Estimates from a network trained on simulations for known or invented materials

Task: estimate the ML-r2SCAN+rVV10 result for amorphous Al66B34 oxynitride with 24% N (remark: a learned potential made the glass).
Answer: cation coordination number (mean) 3.96

Task: estimate the ML-r2SCAN+rVV10 result for melt-quenched amorphous Y₀.₄₆Al₀.₄₆Si₀.₀₈O₁.₅₄ (remark: a learned potential made the glass).
Answer: cation coordination number (mean) 5.32

Q: What does ML-r2SCAN+rVV10 give for amorphous Al41La27Hf23Zr9 oxide (remark: a learned potential made the glass)?
A: The cation coordination number (mean) is 5.76.

Task: estimate the ML-r2SCAN+rVV10 result for melt-quenched amorphous Ta₀.₆₅Ba₀.₂₃Hf₀.₁₂O₂.₁ (remark: a learned potential made the glass).
Answer: cation coordination number (mean) 6.34

Task: estimate the ML-r2SCAN+rVV10 result for amorphous Fe64Hf20Ba16 oxide (remark: a learned potential made the glass).
Answer: cation coordination number (mean) 5.63

Q: What does ML-r2SCAN+rVV10 give for melt-quenched amorphous Hf₀.₅₃Ti₀.₂₆Ta₀.₂₁O₂.₁ (remark: a learned potential made the glass)?
A: The cation coordination number (mean) is 6.11.

Task: estimate the ML-r2SCAN+rVV10 result for melt-quenched amorphous Hf₀.₇₁Mg₀.₂₉O₁.₇₁ (remark: a learned potential made the glass).
Answer: cation coordination number (mean) 5.97

Task: estimate the ML-r2SCAN+rVV10 result for amorphous Cu82Ba18 oxide (remark: a learned potential made the glass).
Answer: cation coordination number (mean) 4.95

Q: What does ML-r2SCAN+rVV10 give for melt-quenched amorphous aluminum hafnium silicon oxynitride (Hf/(Al+Hf+Si) = 0.43, Si/(Al+Hf+Si) = 0.12, N/(N+O) = 0.3) (remark: a learned potential made the glass)?
A: The cation coordination number (mean) is 5.05.

Q: What does ML-r2SCAN+rVV10 give for melt-quenched amorphous Ta₀.₄₉Ti₀.₂₈Hf₀.₁₂Ge₀.₁₁O₂.₂₅ (remark: a learned potential made the glass)?
A: The cation coordination number (mean) is 5.54.

Q: What does ML-r2SCAN+rVV10 give for amorphous Sc34Sb34Zn32 oxide (remark: a learned potential made the glass)?
A: The cation coordination number (mean) is 5.25.

Task: estimate the ML-r2SCAN+rVV10 result for melt-quenched amorphous Si₀.₈₇P₀.₀₉La₀.₀₄O₂.₀₂ (remark: a learned potential made the glass).
Answer: cation coordination number (mean) 4.08

Q: What does ML-r2SCAN+rVV10 give for melt-quenched amorphous silicon aluminum calcium oxynitride (Al/(Si+Al+Ca) = 0.23, Ca/(Si+Al+Ca) = 0.04, N/(N+O) = 0.14) (remark: a learned potential made the glass)?
A: The cation coordination number (mean) is 4.12.

Task: estimate the ML-r2SCAN+rVV10 result for amorphous Zn51Hf49 oxide (remark: a learned potential made the glass).
Answer: cation coordination number (mean) 5.28

Task: estimate the ML-r2SCAN+rVV10 result for melt-quenched amorphous Ta₀.₅₇Hf₀.₃₁Ge₀.₁₂O₂.₂₉ (remark: a learned potential made the glass).
Answer: cation coordination number (mean) 5.70

Task: estimate the ML-r2SCAN+rVV10 result for melt-quenched amorphous Si₀.₈₃Sr₀.₁₇O₁.₈₃ (remark: a learned potential made the glass).
Answer: cation coordination number (mean) 4.41

Q: What does ML-r2SCAN+rVV10 give for melt-quenched amorphous silicon niobium oxynitride (Nb/(Si+Nb) = 0.32, N/(N+O) = 0.35) (remark: a learned potential made the glass)?
A: The cation coordination number (mean) is 4.39.

Q: What does ML-r2SCAN+rVV10 give for melt-quenched amorphous Ba₀.₅₅Zr₀.₄₅O₁.₄₅ (remark: a learned potential made the glass)?
A: The cation coordination number (mean) is 6.19.

Task: estimate the ML-r2SCAN+rVV10 result for melt-quenched amorphous silicon aluminum boron oxynitride (Al/(Si+Al+B) = 0.24, B/(Si+Al+B) = 0.1, N/(N+O) = 0.18) (remark: a learned potential made the glass).
Answer: cation coordination number (mean) 3.92

Task: estimate the ML-r2SCAN+rVV10 result for amorphous In58Zn28Sn14 oxide (remark: a learned potential made the glass).
Answer: cation coordination number (mean) 5.30

Task: estimate the ML-r2SCAN+rVV10 result for melt-quenched amorphous silicon aluminum oxynitride (Al/(Si+Al) = 0.17, N/(N+O) = 0.65) (remark: a learned potential made the glass).
Answer: cation coordination number (mean) 4.03

Q: What does ML-r2SCAN+rVV10 give for melt-quenched amorphous Zn₀.₇Si₀.₂₄In₀.₀₆O₁.₂₇ (remark: a learned potential made the glass)?
A: The cation coordination number (mean) is 4.23.

Task: estimate the ML-r2SCAN+rVV10 result for melt-quenched amorphous Al₀.₅₈Si₀.₂₈Zr₀.₁₄O₁.₇₁ (remark: a learned potential made the glass).
Answer: cation coordination number (mean) 4.62

Q: What does ML-r2SCAN+rVV10 give for melt-quenched amorphous silicon strontium boron oxynitride (Sr/(Si+Sr+B) = 0.24, B/(Si+Sr+B) = 0.05, N/(N+O) = 0.14) (remark: a learned potential made the glass)?
A: The cation coordination number (mean) is 4.58.